Machine-learning estimates, not calculations

When the C vacancy as a nearest neighbour of one Na atom in an interstitial position in 4H-SiC is calculated with ML-estimated HSE06, the fixed-charge binding energy for v_C(+2) + Na_i(+1) → v_C–Na_i(+3) is -0.33 eV. When a nearest-neighbor pair of Se replacing an O atom and Nb on the Zn site in wurtzite ZnO in P63mc is calculated with ML-HSE06, the fixed-charge binding energy for Nb_Zn(+3) + Se_O(0) → Nb_Zn–Se_O(+3) is 0.02 eV.